## Rh2Hf5O13 in R3
ML-HSE06 results
high-frequency polarizability α_∞: 32 Å³ per formula unit

## Sr5N2S2 in #12
ML-HSE06 results
high-frequency polarizability α_∞: 30 Å³ per formula unit

## LiLaSnO4 in #2
ML-HSE06 results
high-frequency polarizability α_∞: 10 Å³ per formula unit

## SrAlIrO6 in P312
ML-r²SCAN and HSE06 results
high-frequency polarizability α_∞: 17 Å³ per formula unit

## SrLaAuSSe2 in #63
ML-r²SCAN and r²SCAN+rVV10 results
high-frequency polarizability α_∞: 25 Å³ per formula unit

## ZnInTi(PO4)3 in #161
ML-HSE06 results
high-frequency polarizability α_∞: 22 Å³ per formula unit

## BiAg3Te3 in #148
ML-r2SCAN results
high-frequency polarizability α_∞: 40 Å³ per formula unit

## TeO3 in #167
ML-HSE06 results
high-frequency polarizability α_∞: 5.8 Å³ per formula unit

## Na2BeB2O5 in #15
ML-HSE06 results
high-frequency polarizability α_∞: 8 Å³ per formula unit

## CsN3 in #140
ML-r2SCAN results
high-frequency polarizability α_∞: 7 Å³ per formula unit

## Na3YIn2S6 in #12
ML-HSE06 results
high-frequency polarizability α_∞: 34 Å³ per formula unit

## Si2CrO6 in #2
ML-HSE06 results
high-frequency polarizability α_∞: 11 Å³ per formula unit

## Zn2P2S6 in #12
ML-HSE06 results
high-frequency polarizability α_∞: 22 Å³ per formula unit

## BaGe7Si12 in #148
ML-HSE06 results
high-frequency polarizability α_∞: 74 Å³ per formula unit

## In4Ru4Se7S7 in #146
ML-HSE06 results
high-frequency polarizability α_∞: 75 Å³ per formula unit

## ScGaTe3 in #62
ML-r²SCAN and r²SCAN+rVV10 results
high-frequency polarizability α_∞: 29 Å³ per formula unit